ML estimates for materials that may not exist.

[ML-r2SCAN meta-GGA] BaPoO(AsO4) (C2/c): heat of formation = -1.76 eV atom⁻¹
[ML-HSE06 hybrid DFT] CoMg3V2(AsO4)6 (P-1): estimated band gap E_g = 2.86 eV
[ML-r²SCAN+rVV10] MoO3 (100) (Pnma)/Au (100) (Fm-3m) (remark: this method failed a lab check): interface separation energy = 0.62 J m-2
[ML-r²SCAN+rVV10 with HSE06 band edges] P4/nmm Ba2OTe(001) on Pnnm CaBr2(110): VBM of Ba2OTe relative to CaBr2 = 3.54 eV